Estimated by a model fitted to DFT

Compound	Symmetry	System	Functional	Remark	Result
baddeleyite-type HfO2	-	nearest-neighbour configuration of Fe at a site normally held by Hf and a single Be atom replacing Hf	estimated HSE06	shallow levels aren't counted	transition level above valence band (+1/0) 0.69 eV
wurtzite BeO	P63mc	calcium replacing a beryllium atom paired with a fluorine interstitial	ML-HSE06	-	binding energy (positive if they attract) (Ca_Be(0) + F_i(-1) → Ca_Be–F_i(-1)) 0.97 eV
h-BN	P63/mmc	interstitial C as a nearest neighbour of the Y_B substitutional defect	ML-HSE06	shallow levels aren't counted	ε(0/-1) − E_V 3.78 eV
4H-SiC	-	first-neighbour pair formed by Y on the Si sublattice and an empty Si lattice site	ML-HSE06	-	energy gain upon Y_Si(-1) + v_Si(-1) → Y_Si–v_Si(-2) 0.17 eV
cubic ZnTe	-	Zr_Zn-H_i complex	surrogate HSE06	shallow levels aren't counted	ε(+1/-1) referenced to the valence band edge 1.72 eV
rhombohedral LaAlO3	R-3c	niobium substituting for lanthanum next to a Li_i interstitial	ML-predicted HSE06	-	binding energy of the +1 complex 0.36 eV
Hf0.5Zr0.5O2 in hafnia's polar orthorhombic form, with Hf and Zr in alternate (001) planes	-	Si replacing a Zr atom paired with Zn in place of one Hf atom	surrogate HSE06	shallow levels aren't counted	charge transition level (0/-1) below the conduction band minimum 4.34 eV
silicon	-	complex of substitutional S on the Si sublattice and a Fe atom at an interstitial site	ML-HSE06	-	binding energy (positive if they attract) (between neutral defects) 0.96 eV